compound	space group	case	functional	remark	defect formation energy for a midgap Fermi level, minimized over the allowed atomic chemical potentials [eV]
Ba3La4O9	R3, no. 146	Br at an interstitial site	an ML model of the study of a defect (r2SCAN, against HSE06's band edges)	further charges may be stable	2.05